ML-r²SCAN predicts that V48Ga12Sb3P [P-42m] has a charge-current spin polarization Pj of -9 %.